Estimates, from a fitted model

Among its properties, Ba0.2Ca0.8Ag4As2 has an ML-estimated θ_D of 199 kelvins.
Sample: HfAs2. Known ML-estimated total thermal conductivity: 3.70 W/(m K).
Importantly, the ML-estimated E_g of ScPS4 is 2.50 electronvolts.
Property summary for Sr13RuCl18O6: ML-estimated bandgap, 2.8 electron-volts.